# Learned estimates of DFT results for materials that may not exist (not simulated directly)

manganese(II) metaphosphate (#60) by ML-r2SCAN+U shifted to the HSE06 gap -> refractive index for 589 nm light polarised parallel to the c-axis 1.64
AlCuHfSe3 (#63) by ML-r2SCAN shifted to the HSE06 gap -> refractive index for 589 nm light polarised parallel to the c-axis 3.91
CoO6PtTa (#102) by ML-r2SCAN+U shifted to the HSE06 gap -> refractive index for 589 nm light polarised parallel to the c-axis 2.70
CuNbTe4Tl2 (#89) by ML-r2SCAN+rVV10 shifted to the HSE06 gap -> refractive index for 589 nm light polarised parallel to the c-axis 4.55
TlCrOCl4 (C2/m) by ML-r2SCAN+U+rVV10 shifted to the HSE06 gap -> refractive index for 589 nm light polarised parallel to the c-axis 2.21
stannous fluoride (#164) by ML-r2SCAN shifted to the HSE06 gap with spin–orbit coupling -> refractive index for 589 nm light polarised parallel to the c-axis 1.90
K2Tl2Zn2NiB4O12 (P21/c) by ML-r2SCAN shifted to the HSE06 gap -> refractive index for 589 nm light polarised parallel to the c-axis 1.85
As5AuCa8 (#82) by ML-r2SCAN+rVV10 shifted to the HSE06 gap -> refractive index for 589 nm light polarised parallel to the c-axis 3.94
Ca2F16GaSr4Tl (#9) by ML-r2SCAN shifted to the HSE06 gap with spin–orbit coupling -> refractive index for 589 nm light polarised parallel to the c-axis 1.57
RbSb (#19) by ML-r2SCAN+rVV10 shifted to the HSE06 gap -> refractive index for 589 nm light polarised parallel to the c-axis 3.08
Br6Ge2KTl (#9) by ML-r2SCAN shifted to the HSE06 gap with spin–orbit coupling -> refractive index for 589 nm light polarised parallel to the c-axis 2.32
ErTe2Tl (#166) by ML-r2SCAN+rVV10 shifted to the HSE06 gap -> refractive index for 589 nm light polarised parallel to the c-axis 3.46
CeH2O6P2 (#164) by ML-r2SCAN+rVV10 shifted to the HSE06 gap -> refractive index for 589 nm light polarised parallel to the c-axis 1.75
CeIO4 (#166) by ML-r2SCAN shifted to the HSE06 gap -> refractive index for 589 nm light polarised parallel to the c-axis 2.10
MnO4Sr2 (#121) by ML-r2SCAN+U shifted to the HSE06 gap -> refractive index for 589 nm light polarised parallel to the c-axis 2.33
CaRhF6 (R-3) by ML-r2SCAN shifted to the HSE06 gap -> refractive index for 589 nm light polarised parallel to the c-axis 1.71
CF12Si4 (#115) by ML-r2SCAN shifted to the HSE06 gap -> refractive index for 589 nm light polarised parallel to the c-axis 1.37
Bi4MgS7 (#164) by ML-r2SCAN+rVV10 shifted to the HSE06 gap -> refractive index for 589 nm light polarised parallel to the c-axis 3.72
MgSnP14 (Pnma) by ML-r2SCAN shifted to the HSE06 gap -> refractive index for 589 nm light polarised parallel to the c-axis 3.49
BrCdCl2K (#63) by ML-r2SCAN+rVV10 shifted to the HSE06 gap -> refractive index for 589 nm light polarised parallel to the c-axis 1.83
Cs2O7Pa2Sr (#139) by ML-r2SCAN shifted to the HSE06 gap with spin–orbit coupling -> refractive index for 589 nm light polarised parallel to the c-axis 1.92
MnTi2VO8 (Cmmm) by ML-r2SCAN+U shifted to the HSE06 gap -> refractive index for 589 nm light polarised parallel to the c-axis 2.93
Mg3O11Ta2Y2 (#139) by ML-r2SCAN shifted to the HSE06 gap -> refractive index for 589 nm light polarised parallel to the c-axis 1.96
LaLu2S6Sc (#15) by ML-r2SCAN+rVV10 shifted to the HSE06 gap -> refractive index for 589 nm light polarised parallel to the c-axis 2.59
Br6Li2Pu (#148) by ML-r2SCAN+rVV10 shifted to the HSE06 gap -> refractive index for 589 nm light polarised parallel to the c-axis 2.07
MgTa2O6 (Pbcn) by ML-r2SCAN+U shifted to the HSE06 gap -> refractive index for 589 nm light polarised parallel to the c-axis 2.08
Ca4Ag2SbPbBr9 (Pnc2) by ML-r2SCAN+rVV10 shifted to the HSE06 gap -> refractive index for 589 nm light polarised parallel to the c-axis 2.38
F7Rb3Zr (#8) by ML-r2SCAN shifted to the HSE06 gap with spin–orbit coupling -> refractive index for 589 nm light polarised parallel to the c-axis 1.44
CaO3Pt (#62) by ML-r2SCAN+U shifted to the HSE06 gap -> refractive index for 589 nm light polarised parallel to the c-axis 3.12
As2BaSr2 (#164) by ML-r2SCAN+rVV10 shifted to the HSE06 gap -> refractive index for 589 nm light polarised parallel to the c-axis 3.13
KRbLi12U2O12 (Pm) by ML-r2SCAN+U shifted to the HSE06 gap -> refractive index for 589 nm light polarised parallel to the c-axis 1.81
YbInO3 (P63/mmc) by ML-r2SCAN shifted to the HSE06 gap -> refractive index for 589 nm light polarised parallel to the c-axis 1.90